# Learned estimates of DFT results for possibly hypothetical materials

Na2HfSe3 [C2/m, No. 12], substitutional Cu impurity at the Se site (Cu_Se) by ML-r²SCAN+rVV10 with HSE06 band edges (remark: further charges may be stable) → charge-state transition level (0/1+) referenced to the VBM 1.68 eV
H36C34SeSO8 [P-1, No. 2], O self-interstitial (O_i) by ML-HSE06 (remark: further charges may be stable) → charge-state transition level (0/1+) referenced to the VBM 0.35 eV
CsNaTe [P4/nmm, No. 129], substitutional Ba impurity at the Cs site (Ba_Cs) by ML-HSE06 (remark: further charges may be stable) → charge-state transition level (0/1+) referenced to the VBM 2.88 eV
SrMg2Bi2 [P-3m1, No. 164], Sr self-interstitial (Sr_i) by ML-HSE06 (remark: further charges may be stable) → charge-state transition level (0/1+) referenced to the VBM 1.16 eV
MgSe [P63mc], interstitial H by ML-HSE06 (remark: further charges may be stable) → charge-state transition level (0/1+) referenced to the VBM 2.07 eV
BaMg5N4 [P-3m1, No. 164], substitutional Li impurity at the Mg site (Li_Mg) by ML-r²SCAN with HSE06 band edges (remark: further charges may be stable) → charge-state transition level (0/1+) referenced to the VBM 0.22 eV
antifluorite potassium telluride, substitutional Pr impurity at the K site (Pr_K) by ML-r²SCAN+rVV10 with HSE06 band edges (remark: further charges may be stable; 4f levels left out) → charge-state transition level (0/1+) referenced to the VBM 2.74 eV
RbDyO2 [R-3m, No. 166], substitutional N impurity at the O site (N_O) by ML-r²SCAN with HSE06 band edges (remark: further charges may be stable; 4f levels left out) → charge-state transition level (0/1+) referenced to the VBM 1.38 eV
YPtSb [F-43m], Te on Sb's site by ML-DD-RSH-CAM (remark: further charges may be stable) → charge-state transition level (0/1+) referenced to the VBM 0.71 eV
AgAl3Sb2Se2 [P-4m2, No. 115], Sb-on-Al antisite (Sb_Al) by ML-r²SCAN with HSE06 band edges (remark: further charges may be stable) → charge-state transition level (0/1+) referenced to the VBM 0.74 eV
selenium dioxide [P41212, No. 92], O self-interstitial (O_i) by ML-HSE06 (remark: further charges may be stable) → charge-state transition level (0/1+) referenced to the VBM 0.95 eV
GeAsSe [C2/m, No. 12], substitutional I impurity at the Se site (I_Se) by ML-DD-RSH-CAM (remark: further charges may be stable) → charge-state transition level (0/1+) referenced to the VBM 0.87 eV
Sr2AlO2N [Cmc21, No. 36], N-on-O antisite (N_O) by ML-r²SCAN with HSE06 band edges (remark: further charges may be stable) → charge-state transition level (0/1+) referenced to the VBM 0.51 eV
ErBi2O4Cl [P4/mmm, No. 123], substitutional N impurity at the O site (N_O) by ML-r²SCAN with HSE06 band edges (remark: further charges may be stable; 4f levels left out) → charge-state transition level (0/1+) referenced to the VBM 0.78 eV
La2W2S9 [P-1, No. 2], W self-interstitial (W_i) by ML-HSE06 (remark: further charges may be stable) → charge-state transition level (0/1+) referenced to the VBM 1.35 eV
La2OS2 [P4/nmm, No. 129], S-on-La antisite (S_La) by ML-r²SCAN+rVV10 with HSE06 band edges (remark: further charges may be stable) → charge-state transition level (0/1+) referenced to the VBM 0.88 eV
ZrSn2O4 [P42/mbc, No. 135], substitutional Ga impurity at the Sn site (Ga_Sn) by ML-DD-RSH-CAM (remark: further charges may be stable) → charge-state transition level (0/1+) referenced to the VBM 1.41 eV
ordered Hf0.75Ti0.25O2 [P-1, No. 2], O self-interstitial (O_i) by ML-HSE06 (remark: further charges may be stable) → charge-state transition level (0/1+) referenced to the VBM 1.05 eV
rhodium phosphate [I41/amd, No. 141], substitutional In impurity at the P site (In_P) by ML-HSE06 (remark: further charges may be stable) → charge-state transition level (0/1+) referenced to the VBM 0.16 eV
ZnSiAsP [I212121, No. 24], substitutional Nb impurity at the Si site (Nb_Si) by ML-HSE06 (remark: further charges may be stable) → charge-state transition level (0/1+) referenced to the VBM 0.53 eV
zinc metaborate [P21/c, No. 14], substitutional Se impurity at the O site (Se_O) by ML-DD-RSH-CAM (remark: further charges may be stable) → charge-state transition level (0/1+) referenced to the VBM 3.15 eV
KCuS [Pnma, No. 62], substitutional Mn impurity at the Cu site (Mn_Cu) by ML-r²SCAN+rVV10 with HSE06 band edges (remark: further charges may be stable) → charge-state transition level (0/1+) referenced to the VBM 1.27 eV
Ca4Hf3O10 [I4/mmm, No. 139], Ca self-interstitial (Ca_i) by ML-r²SCAN with HSE06 band edges (remark: further charges may be stable) → charge-state transition level (0/1+) referenced to the VBM 5.08 eV
CsAsSe3 [P21/c, No. 14], H in an interstitial position (H_i) by ML-DD-RSH-CAM (remark: further charges may be stable) → charge-state transition level (0/1+) referenced to the VBM 1.26 eV